Surrogate-model predictions

We ran ML-predicted r²SCAN+rVV10 on TiSi2(111) (C54 structure) with a V(110) overlayer (remark: this method has passed no lab check, and failed one on pairs that react) and found that its work of separation is 4.2 J m-2. When Re(0001) (P6_3/mmc) on a CoSn(20-21) (P6/mmm) substrate is calculated with ML-predicted r²SCAN+rVV10, the work of separation is 3.6 J m-2. When ScPt3(111) (Pm-3m) on a SnWO4(010) (Pnna) substrate is calculated with ML-predicted r²SCAN+rVV10 (remark: this method failed a lab check: work of separation), the work of separation is 1.6 J m-2. We ran ML-predicted r²SCAN+rVV10 on ThNi2(10-11) (P6/mmm) on a CuAl(10-1) (C2/m) substrate and found that its work of separation is 3.1 J m-2. When P63/mmc ZrNi3(10-10) on Pm-3m LaPd3(100) is calculated with ML-predicted r²SCAN+rVV10, the work of separation is 3.8 J m-2. We ran ML-predicted r²SCAN+rVV10 on Co2MnSi(110) (Fm-3m) on a BaSnO3(100) (Pm-3m) substrate (remark: this method failed a lab check: work of separation) and found that its work of separation is 2 J m-2. When HoRh(100) (Pm-3m) on a PrH2(111) (Fm-3m) substrate is calculated with ML-predicted r²SCAN+rVV10, the work of separation is 2.8 J m-2. When Fd-3m Bi2Ir2O7(100) on Pm-3m AuZn(100) is calculated with ML-predicted r²SCAN+rVV10, the work of separation is 2.7 J m-2. We ran ML-predicted r²SCAN+rVV10 on TmIn3(110) (Pm-3m) on a W2C(111) (Pbcn) substrate and found that its work of separation is 3.3 J m-2. When P63mc AlN(0001)B on R-3m AgScO2(0001) is calculated with ML-predicted r²SCAN+rVV10, the work of separation is 2.8 J m-2. When TiRu(100) (Pm-3m) on a CaSe(100) (Fm-3m) substrate is calculated with ML-predicted r²SCAN+rVV10 (remark: this method failed a lab check: work of separation), the work of separation is 1.7 J m-2. We ran ML-predicted r²SCAN+rVV10 on BeS(111)B (F-43m) on a Li2S(111) (Fm-3m) substrate and found that its work of separation is 0.9 J m-2. When PtCoO2(01-12) (R-3m) on a LuVO4(110) (I4_1/amd) substrate is calculated with ML-predicted r²SCAN+rVV10 (remark: this method failed a lab check: work of separation), the work of separation is 1.1 J m-2. When YB6(111) (calcium hexaboride structure) with a TiN(001) overlayer is calculated with ML-predicted r²SCAN+rVV10 (remark: this method has passed no lab check, and failed one on pairs that react), the work of separation is 1.3 J m-2. We ran ML-predicted r²SCAN+rVV10 on Co(0001) (P6_3/mmc) on an AlO2H(100) (Pnma) substrate (remark: this method failed a lab check: work of separation) and found that its work of separation is 0.5 J m-2. We ran ML-predicted r²SCAN+rVV10 on MoN(11-20) (P6_3mc) on a LaRh(001) (Cmcm) substrate and found that its work of separation is 2.8 J m-2.